# Learned estimates of DFT results (not simulated directly)

[ML-r2SCAN+rVV10 with HSE06 band edges] monolayer Bi2Te3 on Pt3Sn(111) (remark: this method failed a lab check): electron barrier = -0.5 eV
[ML-r2SCAN+rVV10 with HSE06 band edges] MoSi₂(110)–WS₂ monolayer interface (remark: this method failed a lab check): electron barrier = 0.5 eV
[ML-r2SCAN+rVV10 with HSE06 band edges] TiTe₂–SnSe monolayer interface (remark: this method failed a lab check): electron barrier = 1.4 eV
[ML-r2SCAN+rVV10 with HSE06 band edges] graphite–TiS₃ monolayer interface (remark: this method failed a lab check): electron barrier = 0.3 eV